ML-DFT (r2SCAN) predicts that amorphous Hf77Cu23 oxide (remark: a learned potential made the glass) has a static dielectric constant of 19.0.